Estimates, from a fitted model

Columns: ML-estimated bandgap [electron-volts]; ML-estimated Debye temperature [K]; ML-estimated relative permittivity; ML-estimated melting point [kelvin]; ML-estimated formation enthalpy [eV/atom]
ordered TlSe0.5S1.5 1.69 152 24 666 -0.21
NaH2(IO3)3 4.18 250 8 596 -0.70
Cd3Co2S6 1.47 254 11 1241 -0.60
La5Cu6.32Ni0.01S7O4 2.07 311 20 1566 -2.0
Be4InAgSe6 2.47 291 9 1420 -0.72
BiSBr0.94Cl0.06 1.91 150 45 778 -0.58
B0.15C0.85 3.03 1451 6.6 2103 0.10
BBi2GdO8 2.19 331 14 1345 -1.9
Er9Pr10S27 [C2/m] 2.25 279 19 1916 -2.4
Mo0.93W0.07S2 [P63/mmc] 1.88 303 12 1553 -1.0
NaGaGeS4 [P21] 3.28 246 8 976 -0.9
BaGeRb2Se4 2.72 162 9 1193 -1.4
Ga32Rh6S21 1.73 313 18 1167 -0.74
Zn0.35Hg0.65Se 0.58 174 17 1171 -0.43
BrCa2O3Sc 5.26 419 14 1975 -3.4
Cl6Cr0.06Cs2NaV0.94 2.63 191 6.5 896 -2.0
NdTl0.6K0.4Ag2S3 1.86 210 19 1202 -1.1
AgIn2NaO4 2.67 344 11 1595 -1.6
Al6ClLi3O10 7.06 666 7.1 1826 -3.2
Ce0.78Zr0.22O2 3.13 461 25 2676 -3.8
Al2CN3 4.83 698 8 1622 -1.0
Cs2I2N4Sn [Fm-3m] 2.51 134 7.3 697 -0.37
Tb0.25Ho0.75CrO3 3.11 530 18 2558 -3.2
Al2Na2Se6Si 3.30 206 8 965 -1.1